Surrogate-model predictions

c-In2O3, O-site As neighboring In-site Ca (As_O–Ca_In) by ML-estimated HSE06 (remark: shallow levels aren't counted) → transition level above valence band (+2/0) 2.18 eV
4H-SiC (P63mc), Au on Si's site next to O on C's site by ML-predicted HSE06 → binding energy (positive if they attract) (Au_Si(-2) + O_C(+2) → Au_Si–O_C(0)) 3.53 eV
monoclinic HfO2 (P21/c), F on O's site next to interstitial K by estimated HSE06 (remark: shallow levels aren't counted) → transition level above valence band (0/-2) 5.61 eV
alpha-Al2O3, O-site P neighboring Al-site Si (P_O–Si_Al) by estimated HSE06 → binding energy (positive if they attract) (P_O(+5) + Si_Al(+1) → P_O–Si_Al(+6)) -1.24 eV
monoclinic ZrO2, O-site N neighboring a vacancy on the Zr sublattice (N_O–V_Zr) by ML-HSE06 → binding energy (positive if they attract) (N_O(+1) + v_Zr(0) → N_O–v_Zr(+1)) 4.98 eV
CaF2 (Fm-3m), As on Ca's site next to As on F's site by estimated HSE06 (remark: shallow levels aren't counted) → transition level below conduction band (0/-1) 4.19 eV
InGaZnO4 (P2/m, #10), Zn-site Sc neighboring Zn-site Sr (Sc_Zn–Sr_Zn), an ordered alloy by ML-HSE06 → binding energy (positive if they attract) (between neutral defects) 0.1 eV
zinc-blende GaAs (F-43m), F on As's site next to Sb on Ga's site by ML-predicted HSE06 → binding energy (positive if they attract) (F_As(0) + Sb_Ga(+2) → F_As–Sb_Ga(+2)) 1.04 eV